Surrogate-model predictions

{"formula": "α-Al2O3", "case": "Cl_O substitution paired with Ge substituting for Al", "xc": "ML-HSE06", "remark": "shallow levels aren't counted", "-1/-2 thermodynamic level (from VBM) [eV]": 7.34}
{"formula": "ZnTe", "sg": "F-43m", "case": "interstitially diffusing Mn in the +2 charge state, zinc-blende", "xc": "surrogate HSE06", "kinetic barrier to long-range diffusion [eV]": 0.52}
{"formula": "β-Ga2O3", "case": "Ge on the Ga site paired with interstitial Mn", "xc": "ML-HSE06", "remark": "shallow levels aren't counted", "thermodynamic +3/+2 level above the valence band [eV]": 2.21}
{"formula": "ZnS", "sg": "F-43m", "case": "Mo interstitial in charge state +2, zinc-blende", "xc": "ML-estimated HSE06", "activation energy for migration [eV]": 1.04}
{"formula": "monoclinic HfO2", "sg": "P21/c", "case": "one Fe atom in place of a host Hf atom paired with Li at an interstitial site at nearest-neighbour distance", "xc": "ML-estimated HSE06", "remark": "shallow levels aren't counted", "+2/+1 charge-state transition energy above the VBM [eV]": 0.39}
{"formula": "wurtzite GaN", "case": "1NN complex of Ta substituting for Ga with Y at a site normally held by Ga", "xc": "ML-predicted HSE06", "remark": "shallow levels aren't counted", "(+2/+1) level measured from the valence band maximum [eV]": 2.48}
{"formula": "C", "sg": "Fd-3m", "case": "1NN complex of the O interstitial with Mg on the C sublattice", "xc": "ML-estimated HSE06", "energy released by the reaction Mg_C(+1) + O_i(0) → Mg_C–O_i(+1) [eV]": 3.89}
{"formula": "bulk hexagonal BN", "case": "Ga replacing a N atom paired with an O atom occupying a N site", "xc": "ML-estimated HSE06", "remark": "shallow levels aren't counted", "+2/+1 ionization level above the VBM [eV]": 0.9}
{"formula": "rock salt MgO", "case": "complex of an interstitial vanadium atom and an yttrium atom occupying a magnesium lattice site", "xc": "ML-estimated hybrid DFT (HSE06)", "pairing energy (isolated defects minus complex) for Y_Mg× + vanadium_i× → (Y_Mg-vanadium_i)× [eV]": 0.95}
{"formula": "zircon, ZrSiO4", "case": "first-neighbour pair formed by Ca on the Zr sublattice and Zn on the Zr sublattice", "xc": "estimated HSE06", "charge-conserving binding energy for Ca_Zr(-2) + Zn_Zr(-2) → Ca_Zr–Zn_Zr(-4) [eV]": -1.07}
{"formula": "3C-SiC", "case": "In in place of one Si atom paired with Ti substituting for C", "xc": "ML-estimated HSE06", "remark": "shallow levels aren't counted", "ε(+1/0) above the valence band maximum [eV]": 1.15}
{"formula": "hafnon, HfSiO4", "case": "diffusing W interstitials, q = +1", "xc": "estimated r2SCAN", "migration energy [eV]": 1.07}
{"formula": "anatase TiO2", "case": "Nb_Ti-Li_i pair", "xc": "ML-predicted HSE06", "binding energy (positive if they attract) (Fermi level at mid-gap) [eV]": -0.12}
{"formula": "zinc-blende GaAs", "case": "complex of the V_Ga defect and one Cd atom in place of a host Ga atom at nearest-neighbour separation", "xc": "ML-HSE06", "pair binding energy (Cd_Ga(-1) + v_Ga(-1) → Cd_Ga–v_Ga(-2)) [eV]": 0.09}
{"formula": "hexagonal La2O3", "case": "1NN complex of C occupying one O site with the O monovacancy", "xc": "surrogate HSE06", "remark": "shallow levels aren't counted", "E(-2/-4) − E_VBM [eV]": 5.24}
{"formula": "wurtzite AlN", "sg": "P63mc", "case": "Fe on Al's site next to Zn on Al's site", "xc": "ML-predicted HSE06", "remark": "shallow levels aren't counted", "+1/0 level below the conduction band minimum [eV]": 5.37}
{"formula": "silicon", "case": "Al_Si substitutional defect with a single Au atom replacing Si as its nearest neighbour", "xc": "surrogate HSE06", "remark": "shallow levels aren't counted", "ε(-1/-2) above the valence band maximum [eV]": 1.09}
{"formula": "InGaZnO4", "sg": "P2/m", "case": "complex of P at a Zn site and an extra, interstitial Na atom, an ordered alloy", "xc": "ML-estimated HSE06", "binding energy of the neutral pair [eV]": -0.16}
{"formula": "β-Si3N4", "case": "single Fe atom replacing Si and the C interstitial side by side", "xc": "estimated HSE06", "fixed-charge binding energy (q = 0) [eV]": 1.75}
{"formula": "bixbyite In2O3", "sg": "Ia-3", "case": "Ag on the In sublattice directly beside the In vacancy", "xc": "estimated HSE06", "energy lowering upon pairing, Ag_In(0) + v_In(+2) → Ag_In–v_In(+2) [eV]": 1.31}
{"formula": "tetragonal ZrO2", "case": "-2 state of C_int", "xc": "ML-r2SCAN", "migration enthalpy [eV]": 1.65}
{"formula": "alpha-quartz SiO2", "sg": "P3221", "case": "Mg atom occupying a Si site next to a Cr_i interstitial", "xc": "ML-estimated HSE06", "association energy for Mg_Si(-1) + Cr_i(+1) → Mg_Si–Cr_i(0) [eV]": 3.79}
{"formula": "SnO", "sg": "P4/nmm", "case": "migration of interstitial Pd, tetragonal, charge 0", "xc": "ML-r2SCAN", "hopping barrier for long-range diffusion [eV]": 0.72}
{"formula": "rhombohedral LaAlO3", "case": "carbon on the aluminum site next to antimony replacing an aluminum atom", "xc": "ML-estimated HSE06", "charge-conserving binding energy for C_Al(+2) + Sb_Al(+2) → C_Al–Sb_Al(+4) [eV]": -0.21}
{"formula": "wurtzite ZnO", "case": "complex of a Lu atom occupying a Zn site and a Mg_Zn substitution", "xc": "estimated HSE06", "energy lowering upon pairing, Lu_Zn(+1) + Mg_Zn(0) → Lu_Zn–Mg_Zn(+1) [eV]": 0.01}
{"formula": "2H-WSe2", "case": "Al_W-Ti_W complex", "xc": "ML-HSE06", "remark": "shallow levels aren't counted", "transition level above valence band (-2/-3) [eV]": 0.91}
{"formula": "zinc-blende ZnSe", "case": "interstitial Hf atoms carrying total charge 0", "xc": "ML-estimated HSE06", "energy barrier for diffusion (excluding formation) [eV]": 1.2}
{"formula": "Si2N2O", "sg": "Cmc21", "case": "first-neighbour pair formed by substitutional P on the Si site and substitutional Ti on the Si site", "xc": "ML-HSE06", "remark": "shallow levels aren't counted", "transition level for -2/-3 relative to the VBM [eV]": 6.44}
{"formula": "2H-WS2", "sg": "P63/mmc", "case": "Ta on W's site next to interstitial F", "xc": "surrogate HSE06", "binding energy of the neutral pair [eV]": -0.35}
{"formula": "cassiterite (SnO2)", "case": "S substituting for O beside a Ga atom occupying a Sn site", "xc": "ML-predicted HSE06", "binding energy associated with Ga_Sn(-1) + S_O(+6) → Ga_Sn–S_O(+5) [eV]": 3.68}
{"formula": "alpha-quartz GeO2", "sg": "P3121", "case": "Cd_Ge-N_i pair", "xc": "ML-HSE06", "complex binding energy for total charge -2 [eV]": 0.38}
{"formula": "InGaAs2", "sg": "P-4m2", "case": "W migration by the interstitial mechanism, ordered zinc-blende, charge +3", "xc": "surrogate r2SCAN", "hopping barrier for long-range diffusion [eV]": 1.27}